Estimates, from a fitted model

Columns: ML-estimated ΔH_f [eV per atom]; ML-estimated atomic volume [Å^3]; ML-estimated Debye temperature [K]; ML-estimated thermal conductivity [W/(m K)]
CrMoO$_{6}$ (P2$_{1}$/c, no. 14) | -1.71, 14.47, 285, 3.47
Y$_{11}$Au$_{4}$ | -0.53, 27.9, 185, 1.14
BiSe$_{0.66}$S$_{0.34}$I | -0.37, 31.3, 130, 0.58
HoIO | -3.01, 23.5, 203, 3.09
HfAl$_{2.5}$Zn$_{0.5}$ | -0.43, 16.93, 431, 37.3
LiCoN | -0.35, 11.06, 442, 16.9
Co$_{0.1675}$Mn$_{0.5025}$O$_{2}$ | -1.11, 14.56, 301, 2.94
Pt$_{2}$Ge | -0.39, 16.12, 236, 67